{"formula": "amorphous Sn84Si16 oxide", "xc": "ML-r2SCAN+rVV10", "remark": "a learned potential made the glass", "density [g/cm3]": 5.87}